# Neural-network predictions for real and hypothetical materials

[ML-r²SCAN+U] C₁₀H₁₀Cl₂N₂O (P1̄): shear elastic modulus = 5 GPa
[ML-r²SCAN] Ba4Ag (Pm-3m): shear elastic modulus = 7 GPa
[ML-r²SCAN+D4] CsAc₂GaSe₅ (P2₁): shear elastic modulus = 17 GPa
[ML-r²SCAN+rVV10] CsLiSrHgSbAs (Pmc2₁): shear elastic modulus = 18 GPa
[ML-r²SCAN] Ti₄SiIn₃ (Pmmm): shear elastic modulus = 65 GPa
[ML-r²SCAN] Hf₂Ni₂BiAs (I4̄2d): shear elastic modulus = 73 GPa
[ML-r²SCAN] Sr₂Ga₅IrAu₃ (Pmmn): shear elastic modulus = 29 GPa
[ML-r²SCAN] Y2BeAl2O7 (P-421m): shear elastic modulus = 77 GPa